Surrogate-model predictions

* Mg(0001)/BaAgSb(0001) junction: surrogate r²SCAN+rVV10 (remark: this method failed a lab check: work of separation) work of separation 0.38 J m⁻²